Surrogate-model predictions for possibly hypothetical materials (not calculations):

| formula | space group | method | effective mass (holes) [m0] |
|---|---|---|---|
| LiCeTlCdI8 | Cm | ML-r2SCAN+U+rVV10 | 1.6 |
| Hf4MgCd7O16 | R-3c | ML-r2SCAN | 2.7 |
| orthorhombic Cs7K2Mg2IBr12 | P212121 | ML-r2SCAN+rVV10 | 9 |
| rhombohedral Sr2CeFe2O6 | R-3m | ML-r2SCAN+U | 6 |
| monoclinic KTbAs2O7·2H2O | P21/c | ML-r2SCAN | 17 |
| monoclinic K2Ba2Ti2O7 | P21/c | ML-r2SCAN | 11 |
| monoclinic C10H16Al10S2Be | C2/c | ML-r2SCAN+rVV10 | 5 |
| triclinic Y2ScCr2GaNi2O12 | P-1 | ML-r2SCAN+U | 4 |
| TlSrScBr6 | P-31c | ML-r2SCAN+rVV10 | 0.8 |
| tetragonal Ba2Gd2O5 | P4/mmm | ML-r2SCAN | 1.4 |
| triclinic C5H12CuIPt2S | P-1 | ML-r2SCAN+rVV10 | 5 |
| triclinic KCa3SbO6 | P-1 | ML-r2SCAN | 5 |